These calculated values have been blurred a little, so none is exact.

In this work, the metastable charge-state transition level (0/−) under the CBM for Be_{C}-C_{i} in cubic diamond (carbon) (remark: Be_C–C_i(0) has rearranged away from the named sites) at the approximate HSE06 hybrid DFT level is about 0.38 eV.
For Au_{Si}-N_{Si} in c-elemental silicon, the E_bind (neutral defects, positive = bound) expected from approximate HSE06 hybrid DFT is about 2.18 eV.
Based on approximate HSE06 hybrid DFT, the E_bind (neutral defects, positive = bound) for N_{O}-H_{i} in rhombohedral lanthanum aluminium oxide is estimated at 4.83 eV.
If approximate r2SCAN+rVV10 with HSE06 band edges is used for monolayer MoSSe (S side down) contacted by Sb(0001) (remark: this method failed a lab check: a barrier's change between two contacts, against spectra), the resulting p-type Schottky barrier is about 2.33 eV.
In this work, the E_bind (neutral defects, positive = bound) for La on Hf's site next to interstitial F in monoclinic HfO2 (P21/c) (remark: the host may rearrange around La_Hf–F_i(0); the host may rearrange around F_i(0); F_i can rearrange into a lower defect) at the approximate HSE06 hybrid DFT level is 2.3 eV.
Question: For the interface of SrSnO3 with Sr0.5Ba0.5ZrO3 on Ba0.5Sr0.5ZrO3(001) (remark: this method failed a lab check: barrier for electrons), what is the conduction band offset (Ba0.5Sr0.5ZrO3 relative to SrSnO3) in approximate dielectric-dependent hybrid + spin-orbit coupling? Answer: 2.0 eV.
Result for interstitial In (In_{i}) diffusion in zinc monoxide (No. 186, wurtzite, +3 charge state) (remark: r2SCAN's barrier changed by +0.34 eV from the smaller supercell to the larger, so it may not be converged in the cell's size), approximate HSE06 hybrid DFT level, energy barrier for migration within the (0 0 1) plane: about 1.37 eV.
For the interface of Al0.5625In0.4375P with GaP0.375As0.625 on GaAs(001), we find the approximate HSE06 + spin-orbit coupling valence band offset (In0.4375Al0.5625P relative to GaAs0.625P0.375) to be -0.73 eV.
Approximate PBE0 predicts the charge-state transition level (0/−) referenced to the VBM for Hf on Si's site next to Hf on Si's site in beta-Si3N4 (P63/m) to be about 4.8 eV.
In this work, the E_bind (neutral defects, positive = bound) for Be_{C}-H_{i} in cubic diamond (carbon) at the approximate HSE06 hybrid DFT level is about 3.80 eV.
